| compound | space group | system | functional | VBM depth below vacuum [eV] |
|---|---|---|---|---|
| (110)-oriented monoclinic Ca₂CoF₆ surface | P2₁/c | from the bulk band edges | ML-r2SCAN+U | 6.45 |